PdCu3 (110) (Pm-3m)/MgPd (110) (Pm-3m) stack / ML-r2SCAN+rVV10 (remark: this method failed a lab check) / work of separation per unit area: 2.97 J m⁻²
P21/c NdPO4(010) on P-3m1 CaMg2Sb2(10-11) / ML-r2SCAN+rVV10 (remark: this method failed a lab check) / work of separation per unit area: 0.62 J m⁻²
NbAs (101) (I4_1md)/BaO2 (001) (I4/mmm) stack / ML-r2SCAN+rVV10 (remark: this method failed a lab check) / work of separation per unit area: 2.84 J m⁻²
ZnF2 (110) (P4_2/mnm)/SiO2 (001) (I-42d) stack / ML-r2SCAN+rVV10 (remark: this method failed a lab check) / work of separation per unit area: 1.90 J m⁻²
Fm-3m NaF(100) on P-3m1 MgBe2N2(0001), fit 2 / ML-r2SCAN+rVV10 (remark: this method failed a lab check) / work of separation per unit area: 0.41 J m⁻²
LiCl (100) (Fm-3m)/RbF (100) (Fm-3m) stack, fit 2 / ML-r2SCAN+rVV10 (remark: this method failed a lab check) / work of separation per unit area: 0.25 J m⁻²
Fe3Si (110) (Fm-3m)/Rb2O (0001) (R-3m) stack / ML-r2SCAN+rVV10 (remark: this method failed a lab check) / work of separation per unit area: 0.58 J m⁻²
NdSb (100) (Fm-3m)/HfO2 (010) (Pbca) stack / ML-r2SCAN+rVV10 (remark: this method failed a lab check) / work of separation per unit area: 1.22 J m⁻²
AlGaN2 (110) (Pmc2_1) [wurtzite (10-10)]/CaSe (100) (Fm-3m) stack / ML-r2SCAN+rVV10 (remark: this method failed a lab check) / work of separation per unit area: 0.82 J m⁻²
Si3Ge (112) (P-4m2) [diamond structure (110)]/CoGa3 (111) (P4_2/mnm) stack / ML-r2SCAN+rVV10 (remark: this method failed a lab check) / work of separation per unit area: 2.32 J m⁻²
LaS (100) (Fm-3m)/W5Si3 (100) (I4/mcm) stack / ML-r2SCAN+rVV10 (remark: this method failed a lab check) / work of separation per unit area: 1.81 J m⁻²
Au2O3 (110) (Fdd2)/BaSnO3 (100) (Pm-3m) stack / ML-r2SCAN+rVV10 (remark: this method failed a lab check) / work of separation per unit area: 1.83 J m⁻²
RuSb2 (010) (Pnnm)/RuAl (100) (Pm-3m) stack / ML-r2SCAN+rVV10 (remark: this method failed a lab check) / work of separation per unit area: 3.63 J m⁻²
BeTe (110) (F-43m)/Bi2Te2S (0001) (R-3m) stack / ML-r2SCAN+rVV10 (remark: this method failed a lab check) / work of separation per unit area: 0.20 J m⁻²
Zn (0001) (P6_3/mmc)/ZnGa2O4 (111) (Fd-3m) stack / ML-r2SCAN+rVV10 (remark: this method failed a lab check) / work of separation per unit area: 1.91 J m⁻²
RuAs2 (010) (Pnnm)/Cu (100) (Fm-3m) stack, fit 4 / ML-r2SCAN+rVV10 (remark: this method failed a lab check) / work of separation per unit area: 2.21 J m⁻²
SrSe (100) (Fm-3m)/La2O3 (0001) (P-3m1) stack / ML-r2SCAN+rVV10 (remark: this method failed a lab check) / work of separation per unit area: 0.63 J m⁻²
KF (100) (Fm-3m)/PtSn2 (110) (Fm-3m) stack / ML-r2SCAN+rVV10 (remark: this method failed a lab check) / work of separation per unit area: 0.25 J m⁻²
Zr (10-11) (P6_3/mmc)/NiF2 (100) (P4_2/mnm) stack / ML-r2SCAN+rVV10 (remark: this method failed a lab check) / work of separation per unit area: 2.69 J m⁻²
NbTe4 (100) (P4/mcc)/SiC2N4 (100) (Pn-3m) stack / ML-r2SCAN+rVV10 (remark: this method failed a lab check) / work of separation per unit area: 0.59 J m⁻²
YCuO2 (11-22) (P6_3/mmc)/ZnGa2O4 (100) (Fd-3m) stack / ML-r2SCAN+rVV10 (remark: this method failed a lab check) / work of separation per unit area: 2.53 J m⁻²
Pb2OClF (111) (Cmme)/NdN (100) (Fm-3m) stack / ML-r2SCAN+rVV10 (remark: this method failed a lab check) / work of separation per unit area: 0.79 J m⁻²
P-3m1 BaMg2Bi2(0001) on I-42d MgSiAs2(101) / ML-r2SCAN+rVV10 (remark: this method failed a lab check) / work of separation per unit area: 0.89 J m⁻²
P41212 MgAs4(100) on Cmcm CaSO4(010) / ML-r2SCAN+rVV10 (remark: this method failed a lab check) / work of separation per unit area: 0.33 J m⁻²
Cr (110) (Im-3m)/ZnS (100) (F-43m) stack, fit 2 / ML-r2SCAN+rVV10 (remark: this method failed a lab check) / work of separation per unit area: 2.40 J m⁻²
RbAu (110) (Pm-3m)/GaF3 (01-12) (R-3c) stack, fit 2 / ML-r2SCAN+rVV10 (remark: this method failed a lab check) / work of separation per unit area: 0.71 J m⁻²
Bi2O3 (10-1) (P2_1/c)/TaVO5 (100) (Pnma) stack / ML-r2SCAN+rVV10 (remark: this method failed a lab check) / work of separation per unit area: 0.55 J m⁻²
Fm-3m CdF2(111) on Fddd TiGe2(010) / ML-r2SCAN+rVV10 (remark: this method failed a lab check) / work of separation per unit area: 1.15 J m⁻²
YSi2 (101) (I4_1/amd)/PtSi (100) (Pnma) stack, fit 3 / ML-r2SCAN+rVV10 (remark: this method failed a lab check) / work of separation per unit area: 2.73 J m⁻²
TaRu (101) (P4/mmm)/Ta3N5 (001) (Cmcm) stack / ML-r2SCAN+rVV10 (remark: this method failed a lab check) / work of separation per unit area: 3.37 J m⁻²
P-3m1 TiTe2(0001) on P63/mmc BN(0001) / ML-r2SCAN+rVV10 (remark: this method failed a lab check) / work of separation per unit area: 0.30 J m⁻²
NiSi2 (111) (Fm-3m)/MnAs (10-10) (P6_3/mmc) stack / ML-r2SCAN+rVV10 (remark: this method failed a lab check) / work of separation per unit area: 1.43 J m⁻²